{"compound": "BaTiO3(110) (P4mm)/WSe2(0001) (P6_3/mmc) heterostructure", "method": "ML-r²SCAN+rVV10 with HSE06 band edges", "VBM of BaTiO3 relative to WSe2 [eV]": -1.94}
{"compound": "Al alloyed with Mn (T = 450 K)", "method": "ML-DFT (r2SCAN)", "grain boundary segregation free energy [eV]": -0.10}
{"compound": "Zr15Se19", "space_group": "P-3m1", "method": "ML-DFT (r2SCAN)", "ΔH_f [eV per atom]": -1.51}
{"compound": "Sr2CuFeO3Se", "space_group": "P4/nmm", "system": "Cu and Fe on each other's sites, charge: 0", "method": "ML-DFT (r2SCAN)", "total energy change on exchanging the positions of two nearby atoms [eV]": 2.31}
{"compound": "Sb(0001)/YTaO4(010) (M′-fergusonite structure) stack", "method": "ML-r²SCAN+rVV10", "remark": "this method failed a lab check", "work of interfacial separation per unit area [J/m²]": 0.30}
{"compound": "amorphous Sb65B35 oxide", "method": "ML-DFT (r2SCAN)", "remark": "a learned potential made the glass", "ε_s": 11.9}
{"compound": "BaTa2O3(AsO4)2", "space_group": "R-3c", "method": "ML-hybrid DFT (HSE06)", "estimated E_g [eV]": 4.72}
{"compound": "Al2MnF9", "space_group": "P-3m1", "method": "ML-r²SCAN+U", "electron band mass [m_0]": 4.5}
{"compound": "Y4Ga2Te5Se2S3", "space_group": "P1", "method": "ML-hybrid DFT (HSE06)", "estimated E_g [eV]": 1.02}
{"compound": "AuTi4N3 (0001)", "space_group": "P6_3/mmc", "method": "ML-DFT (r2SCAN)", "E_vac − E_F [eV]": 4.43}
{"compound": "amorphous Ag9Si5Te86", "method": "ML-r²SCAN+rVV10", "remark": "a learned potential made the glass", "energy of formation from the elements [eV per atom]": 0.10}
{"compound": "In12Po3Te9As4", "space_group": "P-43m", "method": "ML-DFT (r2SCAN)", "ε_elec from r2SCAN": 10.6}
{"compound": "NbS on BeTe(110)", "method": "ML-r²SCAN with HSE06 band edges", "remark": "this method failed a lab check", "electron injection barrier [eV]": 1.96}
{"compound": "scandium tungstate", "space_group": "P2_13", "method": "ML-DFT (r2SCAN)", "ΔH_f [eV per atom]": -2.79}
{"compound": "film of Co2Si(001) (Pnma) on BN(0001) (P6_3/mmc), fit 2", "method": "ML-r²SCAN+rVV10 with HSE06 band edges", "remark": "this method failed a lab check", "electron injection barrier [eV]": 2.84}
{"compound": "Mg4Te3S", "space_group": "Pmn2_1", "method": "ML-r²SCAN and r²SCAN+rVV10", "static k value": 7.3}
{"compound": "Tl2AgP3In4S12", "space_group": "I4/m", "method": "ML-DFT (r2SCAN)", "isotropic average of the lattice thermal conductivity tensor at 300 K without isotopic disorder (phonon Boltzmann equation, r2SCAN meta-GGA) [W/(m·K)]": 0.36}
{"compound": "P4/nmm LaSF(001) on Fm-3m Mg2Si(111)", "method": "ML-r²SCAN+rVV10 with HSE06 band edges", "VBM of LaSF relative to Mg2Si [eV]": -2.61}
{"compound": "Mg2Zn9In6Bi3Ru20", "space_group": "I4/mmm", "method": "ML-DFT (r2SCAN)", "plasma energy [eV]": 4.01}
{"compound": "amorphous 72ZrO2–28TeO2 (mol%)", "method": "ML-r²SCAN+rVV10", "remark": "a learned potential made the glass", "energy of formation from the elements [eV per atom]": -2.92}
{"compound": "SnGeO4 (22-1)", "space_group": "P2/c", "method": "ML-DFT (r2SCAN)", "surface energy γ [J/m²]": 1.42}
{"compound": "In31ZrO32", "space_group": "I4mm", "method": "ML-DFT (r2SCAN)", "estimated E_g [eV]": 0.00}
{"compound": "Mo3Ni", "space_group": "Pm-3n", "method": "ML-r²SCAN, quasi-harmonic to first order", "average linear CTE at 300 K (r2SCAN) [10⁻⁶/K]": 6.7}
{"compound": "Ba8Al4Sn3Pt9Au16", "space_group": "P3m1", "method": "ML-DFT (r2SCAN)", "plasma energy [eV]": 2.94}